Estimates, from a fitted model

# ML-estimated E_g [eV]
terbium ytterbium selenide TbYbSe3 (Cmcm, #63) 1.36
Tb4GdAlS9 2.53
manganese thallium bismuth oxide Mn2TlBiO5 1.21
Cu2CdGeS0.5Se3.5 1.38
cesium lithium yttrium iodide Cs2LiYI6 4.14
KB3P2S9.95Se0.05 3.37
As0.2P0.8 0.28
AsClO 4.19
rubidium cesium iodide Rb0.2Cs0.8I (Fm-3m, #225) 5.78
AgSbP2Se6 1.67
Rb3Ag9(VS4)4 1.46
Zn0.95Hg0.05Se 2.28
NaIn0.3Fe0.7Te2O6 2.64
Co(SiSb)3 0.67
LiEu0.92Cr0.08S2O8 2.88
zirconium europium tin selenide Zr0.9EuSn0.1Se3 0.91
Mn0.79Zn0.21GeN2 2.69
Cu0.42Bi2Se2.8S0.2 0.63
strontium lutetium tantalum oxide Sr2LuTaO6 4.67
CsTe0.03Os0.97O3 0.53
Si0.99Ge0.01O2 (P42/mnm, #136) 8.64
Sr3La3(Zn3O7)2 3.89
Eu2ZnGe2Se6O 1.98
Zr0.95Ta0.05Tl2PbSe4 0.98